Output of a DFT surrogate for materials that may not exist:

largely disordered Ti electrode on amorphous ZrO$_2$; ML-r2SCAN meta-GGA (remark: a learned potential made the glass; this method failed a lab check); metal gate effective work function: 3.62 eV
Ca3Mg4Ag10 [Cmcm]; ML-r2SCAN meta-GGA; predicted VBM–CBM gap: 0.00 eV
Sn$_5$Ge$_5$Sb$_6$Te$_6$ [#139]; ML-HSE06 hybrid DFT; predicted VBM–CBM gap: 0.00 eV
BeLi$_2$GeO$_4$ [#7]; ML-HSE06 hybrid DFT; predicted VBM–CBM gap: 6.62 eV